Estimated by a model fitted to DFT

P-3m1 MgAl2C2(0001) on R-3m KErTe2(10-11); ML-r2SCAN+rVV10; interfacial work of separation: 0.4 J/m^2
Os(0001)/C-ended Ti₃AlC(111) (antiperovskite structure) stack; ML-r2SCAN+rVV10 (remark: this method has passed no lab check, and failed one on pairs that react); interfacial work of separation: 5.76 J/m^2
Pm-3m YMg(110) on P42/mnm CoF2(100); ML-r2SCAN+rVV10 (remark: this method failed a lab check: work of separation); interfacial work of separation: 2.83 J/m^2
P4/nmm LaCuOSe(101)/F-43m ZnS(110) stack; ML-r2SCAN+rVV10; interfacial work of separation: 0.48 J/m^2